Approximate values from a learned model for materials that may not exist (not calculations)

We ran ML-r2SCAN on La<sub>4</sub>Rh<sub>6</sub>S<sub>19</sub> (space group I23) and found that its estimated band gap is 0.0 eV. We ran ML-r2SCAN on TaTi<sub>4</sub>Zn<sub>6</sub>Au (space group C2) and found that its estimated band gap is 0.0 eV. We ran ML-rev-vdW-DF2 on Cs<sub>2</sub>Hf<sub>6</sub>Te<sub>9</sub> (space group P-62m) and found that its estimated band gap is 0.0 eV. When Ba<sub>7</sub>Ca<sub>2</sub>In<sub>5</sub>O<sub>20</sub> (space group R-3m) is calculated with ML-r2SCAN+U, the estimated band gap is 0.0 eV. We ran ML-r2SCAN on Cd<sub>3</sub>W<sub>2</sub>Se<sub>5</sub> (space group P6<sub>3</sub>/mmc) and found that its estimated band gap is 0.1 eV. When BiIn<sub>3</sub>Te<sub>2</sub> (space group P-3m1) is calculated with ML-r2SCAN+rVV10, the estimated band gap is 0.0 eV. We ran ML-r2SCAN on TiRhBe<sub>2</sub> (space group P4/mmm) and found that its estimated band gap is 0.0 eV. We ran ML-r2SCAN on MgAg5Ga2 (space group I4/mmm) and found that its estimated band gap is 0.0 eV.